{"compound": "CaMnP2O7", "space_group": "#2", "system": "T = 300 K", "method": "ML-r²SCAN+U", "median heat-carrier MFP [nm]": 7.2}
{"compound": "SbSe2", "space_group": "#12", "system": "T = 300 K", "method": "ML-r²SCAN+rVV10", "median heat-carrier MFP [nm]": 13.9}
{"compound": "Ag2HgSiS4", "space_group": "#31", "system": "T = 300 K", "method": "ML-r²SCAN+rVV10", "median heat-carrier MFP [nm]": 12.2}
{"compound": "CuZnAuO4", "space_group": "#74", "system": "T = 300 K", "method": "ML-r2SCAN", "median heat-carrier MFP [nm]": 91}
{"compound": "MgAlB3O7", "space_group": "#67", "system": "T = 300 K", "method": "ML-r2SCAN", "median heat-carrier MFP [nm]": 78}
{"compound": "Fe3In2Ga3O12", "space_group": "#230", "system": "T = 300 K", "method": "ML-r2SCAN", "median heat-carrier MFP [nm]": 58}
{"compound": "Y2In3N5", "space_group": "#166", "system": "T = 300 K", "method": "ML-r2SCAN", "median heat-carrier MFP [nm]": 25.6}
{"compound": "HgIn4P4S", "space_group": "#82", "system": "T = 300 K", "method": "ML-r²SCAN+rVV10", "median heat-carrier MFP [nm]": 43}
{"compound": "PrTeBr", "space_group": "#129", "system": "T = 300 K", "method": "ML-r²SCAN+rVV10", "median heat-carrier MFP [nm]": 12.1}
{"compound": "Ba6BeIn2O12", "space_group": "C2/m", "system": "at 300 K", "method": "ML-r2SCAN", "median heat-carrier MFP [nm]": 14.3}
{"compound": "Li4Cd5Ag2SnSb4", "space_group": "#2", "system": "T = 300 K", "method": "ML-r2SCAN", "median heat-carrier MFP [nm]": 21.4}
{"compound": "Eu2HfGe2O7", "space_group": "#113", "system": "T = 300 K", "method": "ML-r²SCAN+U", "median heat-carrier MFP [nm]": 17.4}